Estimated by a model fitted to DFT

monoclinic zirconium oxide, migration of the tungsten interstitial, charge state 0 by ML-r2SCAN => migration barrier 2.78 eV
wurtzite gallium(III) nitride, chlorine-hydrogen pair (Cl$_{i}$–H$_{i}$) by ML-HSE06 => complex binding energy (neutral pair from neutral constituents, positive means attraction) 2.08 eV